A machine-learned model estimated all of the following values to approximate the stated functional; they are not calculations or measurements. Some random noise has been added.

The binding energy (positive if they attract) (between neutral defects) that estimated HSE06 assigns to the complex formed by a Cl interstitial defect and Ge-site B (Cl_i–B_Ge) in tetragonal GeO2 is 4.3 eV.
With estimated HSE06, the E_bind for neutral defects (positive = bound) for a Pt–La defect pair (PtTi–LaSr) in antiferrodistortive strontium titanium trioxide is 2.58 eV.
The value we adopt for the estimated HSE06 binding energy (positive if they attract) (between neutral defects) of F on O's site next to interstitial H in alpha-quartz GeO2 (P3121) is about 0.3 eV.
Based on estimated HSE06, the pairing energy (isolated neutral defects minus neutral pair, positive if bound) for 1L WS₂ containing an added H atom on top of the layer and N substituting for S as nearest neighbours is estimated at 3.71 eV.
Here the binding energy (separated minus paired, all defects neutral) for one C atom in place of a host S atom immediately neighbouring Ru on the Mo sublattice in 1L MoS₂ is given by estimated HSE06 as about 1.34 eV.
For a system consisting of a complex of a F substitutional and interstitial Co in C (Fd-3m, cubic), the estimated HSE06 binding energy (positive if they attract) (between neutral defects) is 7.9 eV.
What does estimated HSE06 give for the E_b (positive if bound) for neutral defects of the vacancy–Fe complex (v_O–Fe_Zr) in baddeleyite (ZrO₂)? 4.06 eV.
In this work, the E_b for neutral defects (isolated defects minus complex) for As on Ga's site next to interstitial Hf in zinc-blende GaSb (F-43m) at the estimated HSE06 level is 1.5 eV.
The estimated HSE06 value of the pairing energy for neutral defects (isolated defects minus complex) for Li in an interstitial position adjacent to a Mn-for-Al substitution in wurtzite aluminium nitride (P6_3mc, #186) is about 1.1 eV.
For the binding energy (> 0 is attractive) for neutral pair from neutral constituents for the O–Pt complex (O_As–Pt_B) in cubic boron arsenide, the estimated HSE06 value is 2.4 eV.
System: B on Zn's site next to interstitial Li in wurtzite ZnO (P63mc); functional: estimated HSE06; binding energy Eb (energy released on pairing) for neutral defects: 1.24 eV.
For a system consisting of the (C_As + Se_As) complex in B3 AlAs, the estimated HSE06 E_bind (isolated defects minus complex) for neutral pair from neutral constituents is about 1.8 eV.
